Estimates, from a fitted model

Table. ML-estimated bandgap [eV].
Ge₀.₃₈Ti₀.₆₂Se₂ 0.42
ZnGeAs4P2 0.97
Cs₀.₇Rb₀.₃Cd₄Ga₅Se₁₂ 2.24
RbTlSe₂ 1.66
Pd(RbO)₃ 1.19
ZrS₀.₇O₀.₃Se 1.41
CrB₂Br₂O₁₁ 2.70
Bi₂Ru₃Br₁₈ 1.27
Cs2Nd2Mn2SnS8 2.09
MnSnS₃ 1.54
Co2NI 1.68
K4Pd2PbI6O21 1.90
P₃SnO₆ 4.53
AlSb₀.₆As₀.₄ (P-43m) 1.59
Rb₂CuSiSe₄ 2.13
Cs₁.₉₄K₀.₀₆NbCuS₄ 2.71
Cd₃Sb₁.₈P₀.₂ 0.24
Ni₀.₉₉Co₀.₀₁Ga₂Se₄ 1.18
ZnDyAgS₃ 2.44
Sb₀.₆P₀.₄ 0.82
AlGaIn₂As₄ 1.19
K₆Ta₂.₅₃Nb₁.₄₇S₂₂ 1.93
Cs₂TeF₆ 5.15
Ni2PbO4 1.42
Tl₀.₅₇Sn₀.₄₃In₀.₈Se₂ 1.36
B₅BrO₇ 6.46
Ba₆LaTe₄Br₅Cl₂ 2.98
AgAsCd₀.₂₅Hg₀.₇₅S₃ 1.94
Ba5Al2.8Ga1.2Te4S7 2.45
Sm₃V₃O₁₄ 3.35
YTlSe₂ 1.54
HfSTe 0.69